formula & method & remark & electron barrier from the first layer into the second [eV] \\
\hline
InP/GaP$_{0.6875}$As$_{0.3125}$ heterojunction, pseudomorphic on In$_{0.25}$Ga$_{0.75}$As(001) & ML-HSE06+SOC & this method failed a lab check & 0.22 \\
In$_{0.625}$Al$_{0.25}$Ga$_{0.125}$As/AlAs$_{0.125}$P$_{0.375}$Sb$_{0.5}$ heterojunction, pseudomorphic on InP(001) & ML-HSE06+SOC & this method failed a lab check & 0.49 \\
Cd$_{0.0625}$Mg$_{0.9375}$Se$_{0.75}$Te$_{0.25}$/ZnTe$_{0.6875}$S$_{0.3125}$ heterojunction, pseudomorphic on GaAs(110) & ML-HSE06+SOC & this method failed a lab check & 0.22 \\
Al$_{0.75}$Ga$_{0.25}$As$_{0.5}$P$_{0.5}$/GaAs heterojunction, pseudomorphic on ZnSe(110) & ML-HSE06+SOC & this method failed a lab check & -0.05 \\
Zn$_{0.125}$Cd$_{0.6875}$Mg$_{0.1875}$S/Ga$_{0.5}$In$_{0.5}$P heterojunction, pseudomorphic on GaAs(001) & ML-HSE06+SOC & this method failed a lab check & 0.45 \\
Cd$_{0.5}$Zn$_{0.5}$Se/AlAs heterojunction, pseudomorphic on InP(001) & ML-HSE06+SOC & this method failed a lab check & 0.52 \\
In$_{0.1875}$Al$_{0.125}$Ga$_{0.6875}$As/Al$_{0.0625}$Ga$_{0.9375}$As$_{0.9375}$P$_{0.0625}$ heterojunction, pseudomorphic on GaAs(001) & ML-HSE06+SOC & this method failed a lab check & 0.13 \\
Mg$_{0.1875}$Hg$_{0.8125}$Se/In$_{0.375}$Al$_{0.625}$P$_{0.9375}$Sb$_{0.0625}$ heterojunction, pseudomorphic on InP(001) & ML-HSE06+SOC & this method failed a lab check & 1.17 \\
Ge/Al$_{0.3125}$In$_{0.6875}$As heterojunction, pseudomorphic on Hg$_{0.375}$Mg$_{0.625}$S(001) & ML-HSE06+SOC & this method failed a lab check & -0.06 \\
In$_{0.0625}$Al$_{0.4375}$Ga$_{0.5}$N/Ga$_{0.9375}$Al$_{0.0625}$N heterojunction, pseudomorphic on GaN(0001) & ML-HSE06+SOC & this method failed a lab check & -0.23 \\
Ga$_{0.5625}$In$_{0.4375}$Sb/Al$_{0.5}$In$_{0.5}$P heterojunction, pseudomorphic on In$_{0.25}$Al$_{0.75}$Sb(001) & ML-HSE06+SOC & this method failed a lab check & -0.11 \\
Ga$_{0.0625}$In$_{0.9375}$As/In$_{0.1875}$Al$_{0.3125}$Ga$_{0.5}$P heterojunction, pseudomorphic on GaSb(110) & ML-HSE06+SOC & this method failed a lab check & 0.42 \\
In0.625Al0.375P/Si0.3125Ge0.6875 on GaAs(001) & ML-HSE06+SOC & this method failed a lab check & -0.31 \\
Si0.03125Ge0.96875/In0.75Al0.25P on Ge(110) & ML-HSE06+SOC & this method failed a lab check & 0.21 \\
In$_{0.1875}$Al$_{0.625}$Ga$_{0.1875}$As/Ga$_{0.9375}$In$_{0.0625}$As heterojunction, pseudomorphic on GaAs(001) & ML-HSE06+SOC & this method failed a lab check & -0.34 \\
AlAs/Al$_{0.0625}$In$_{0.9375}$P heterojunction, pseudomorphic on GaAs(001) & ML-HSE06+SOC & this method failed a lab check & -0.21 \\
GaP$_{0.1875}$As$_{0.8125}$/AlP heterojunction, pseudomorphic on Al$_{0.875}$Ga$_{0.125}$As(001) & ML-HSE06+SOC & this method failed a lab check & -0.42 \\
Ga$_{0.125}$In$_{0.875}$As/In$_{0.3125}$Al$_{0.6875}$As$_{0.5}$P$_{0.5}$ heterojunction, pseudomorphic on GaAs(001) & ML-HSE06+SOC & this method failed a lab check & 0.76 \\
Ga$_{0.75}$In$_{0.25}$As/Al$_{0.6875}$In$_{0.3125}$P heterojunction, pseudomorphic on GaAs(001) & ML-HSE06+SOC & this method failed a lab check & 0.24 \\
GaSb$_{0.9375}$As$_{0.0625}$/In$_{0.4375}$Al$_{0.4375}$Ga$_{0.125}$As heterojunction, pseudomorphic on GaAs(001) & ML-HSE06+SOC & this method failed a lab check & -0.12 \\
GaP$_{0.3125}$As$_{0.6875}$/Ga$_{0.6875}$Al$_{0.3125}$P heterojunction, pseudomorphic on GaAs(001) & ML-HSE06+SOC & this method failed a lab check & -0.21 \\
In0.3125Ga0.6875As/GaAs0.75P0.25 on GaAs(001) & ML-HSE06+SOC & this method failed a lab check & 0.43 \\
Cd$_{0.9375}$Zn$_{0.0625}$Se/Cd$_{0.875}$Zn$_{0.125}$Se heterojunction, pseudomorphic on GaSb(001) & ML-HSE06+SOC & this method failed a lab check & 0.03 \\
Cd$_{0.8125}$Zn$_{0.1875}$Se/AlSb heterojunction, pseudomorphic on In$_{0.75}$Al$_{0.25}$As(001) & ML-HSE06+SOC & this method failed a lab check & 1.10 \\
AlSb$_{0.0625}$As$_{0.9375}$/Al$_{0.6875}$In$_{0.3125}$As heterojunction, pseudomorphic on GaAs(110) & ML-HSE06+SOC & this method failed a lab check & 0.04 \\
Ga$_{0.4375}$In$_{0.5625}$P/Ge heterojunction, pseudomorphic on Ge(110) & ML-HSE06+SOC & this method failed a lab check & -0.18 \\
InP$_{0.875}$As$_{0.125}$/AlSb$_{0.6875}$P$_{0.3125}$ heterojunction, pseudomorphic on In$_{0.625}$Ga$_{0.375}$As(110) & ML-HSE06+SOC & this method failed a lab check & 0.59 \\
In$_{0.5}$Al$_{0.5}$As$_{0.0625}$Sb$_{0.9375}$/AlSb$_{0.75}$As$_{0.25}$ heterojunction, pseudomorphic on InP(110) & ML-HSE06+SOC & this method failed a lab check & 0.10 \\
Ge0.96875Sn0.03125/In0.25Al0.75P on Ge(110) & ML-HSE06+SOC & this method failed a lab check & 0.03 \\
Cd$_{0.5}$Zn$_{0.5}$Se/GaSb$_{0.5625}$As$_{0.4375}$ heterojunction, pseudomorphic on InP(110) & ML-HSE06+SOC & this method failed a lab check & 0.33 \\
Ga$_{0.0625}$In$_{0.9375}$P/Cd$_{0.5625}$Zn$_{0.4375}$Se heterojunction, pseudomorphic on CdS(001) & ML-HSE06+SOC & this method failed a lab check & -0.08 \\
MgS$_{0.4375}$Se$_{0.4375}$Te$_{0.125}$/Ga$_{0.4375}$In$_{0.5625}$As heterojunction, pseudomorphic on GaAs(001) & ML-HSE06+SOC & this method failed a lab check & -0.89 \\